Estimates for ideal, clean interfaces

## trigonal Ti2O(0001)/cubic VN(100)
ML-estimated r²SCAN+rVV10 results
work per unit area to separate the interface into two free surfaces: 4.31 J/m²

## rhombohedral Sr2NI(10-14)/tetragonal PbTiO3(210)
ML-estimated r²SCAN+rVV10 results
work per unit area to separate the interface into two free surfaces: 2.19 J/m²

## body-centered cubic Mo(111)/hexagonal La(0001)
ML-estimated r²SCAN+rVV10 results
work per unit area to separate the interface into two free surfaces: 3.2 J/m²

## rhombohedral perovskite LaCuO3(10-14)/tetragonal TaO2(100)
ML-estimated r²SCAN+rVV10 results
work per unit area to separate the interface into two free surfaces: 3.11 J/m²

## AgMg(110)/orthorhombic perovskite-type LaInO3(010) interface
ML-estimated r²SCAN+rVV10 results
remark: this method failed a lab check: a work of adhesion's change between two substrates
reversible work per unit area to separate the interface into two free surfaces: 2.57 J/m²

## triclinic Bi4O7(100)/trigonal Pr2O3(01-11)
ML-estimated r²SCAN+rVV10 results
work per unit area to separate the interface into two free surfaces: 2.14 J/m²

## orthorhombic CaTi2O4(001)/hexagonal Co(10-10)
ML-estimated r²SCAN+rVV10 results
work per unit area to separate the interface into two free surfaces: 2.27 J/m²

## body-centered cubic Na(100)/hexagonal Zr3Al3C5(0001)
ML-estimated r²SCAN+rVV10 results
work per unit area to separate the interface into two free surfaces: 1.04 J/m²

## rhombohedral Sb2Te3(0001)/cubic Cs2PtCl6(111)
ML-estimated r²SCAN+rVV10 results
work per unit area to separate the interface into two free surfaces: 0.24 J/m²

## hexagonal HfB2(11-20)/cubic LaRu2(100)
ML-estimated r²SCAN+rVV10 results
work per unit area to separate the interface into two free surfaces: 4.44 J/m²

## cubic LaSn3(110)/hexagonal Zr(0001)
ML-estimated r²SCAN+rVV10 results
work per unit area to separate the interface into two free surfaces: 2.67 J/m²

## tetragonal Hf2Si(101)/rhombohedral CaGa2As2(10-14)
ML-estimated r²SCAN+rVV10 results
remark: this method failed a lab check: work of separation
work per unit area to separate the interface into two free surfaces: 1.97 J/m²

## tetragonal Cs2HgO2(101)/cubic C(111)
ML-estimated r²SCAN+rVV10 results
work per unit area to separate the interface into two free surfaces: 0.4 J/m²

## triclinic Ca2V2O7(001)/cubic TlBr(110)
ML-estimated r²SCAN+rVV10 results
work per unit area to separate the interface into two free surfaces: 0.52 J/m²

## tetragonal CoSn2(110)/orthorhombic ZrGe2(010)
ML-estimated r²SCAN+rVV10 results
work per unit area to separate the interface into two free surfaces: 1.98 J/m²

## tetragonal ZrS(001)/oP10-CrB4(100)
ML-estimated r²SCAN+rVV10 results
work per unit area to separate the interface into two free surfaces: 2.78 J/m²